Estimates for ideal, clean interfaces

| compound | functional | remark | work of separation [J/m²] |
|---|---|---|---|
| cubic NbIr3(111) on top of monoclinic ZnSiO3(100) | ML-estimated r2SCAN+rVV10 | this method failed a lab check: work of separation | 2.07 |